1. glassy Mg0.45Si0.43Sr0.12O1.43: ML-DFT (r2SCAN) (remark: a learned potential made the glass) estimated energy gap including band tails 4.26 eV
2. AgCuZrS3 in Cmcm: ML-r2SCAN+rVV10 incompressibility 69 GPa
3. BaZr0.25Ti0.75O3/SrZr0.75Hf0.25O3 heterojunction grown on SrTiO3(001): an ML model of a dielectric-dependent hybrid + SOC (remark: this method failed a lab check) valence band offset of BaZr0.25Ti0.75O3 with respect to SrZr0.75Hf0.25O3 0.55 eV
4. Cu in Fm-3m, dilute Sc solute: ML-DFT (r2SCAN) dissolution energy from the elemental solute 0.03 eV
5. tetragonal PbF4(001) on tetragonal BaO2(001): ML-r2SCAN+rVV10 with HSE06 band edges valence band offset of PbF4 with respect to BaO2 -2.91 eV
6. AlSbTe in Pnma, (100) surface: ML-r2SCAN+rVV10 VBM depth below vacuum 5.14 eV
7. tetragonal Cu2BeSiTe4 in I-42m, tetragonal, Nd-for-Te substitution: ML-hybrid DFT (HSE06) (remark: further charges may be stable; 4f levels left out) (0/1-) acceptor level above the valence band 0.37 eV
8. orthorhombic La2Co2WSO12 in Pnma, orthorhombic: ML-r2SCAN+U static dielectric constant κ 15.1
9. Cu2Hg3Na2S2Cl6 in P-1: ML-HSEsol static dielectric constant κ 8.9
10. hexagonal ThPd5(11-22) slab in P6/mmm, hexagonal: ML-DFT (r2SCAN) surface formation energy 1.54 J/m2
11. HgZn7Te8 in Pm, interstitial H: an ML model of the study of a defect (r2SCAN, against HSE06's band edges) (remark: further charges may be stable) mid-gap defect formation energy in the most favourable chemical-potential limit 1.99 eV
12. BaSi6 on H-terminated diamond(111): ML-r2SCAN with HSE06 band edges (remark: this method failed a lab check) n-SBH 3.86 eV
13. orthorhombic Sr3Zn2Al9 in Immm, orthorhombic: ML-DFT (r2SCAN) resistivity ρ at 300 K 23.1 μΩ-cm
14. orthorhombic YAuLi(0 0 1) slab in Pnma, orthorhombic: ML-DFT (r2SCAN) surface formation energy 1.06 J/m2
15. KSbTe2 in C2/c, (11-1) surface: ML-DFT (r2SCAN) VBM depth below vacuum 4.49 eV
16. tetragonal GaB4As5 in I-4, tetragonal, B antisite on the Ga site: ML-r2SCAN+rVV10 with HSE06 band edges (remark: further charges may be stable) (1+/0) donor level above the valence band 0.01 eV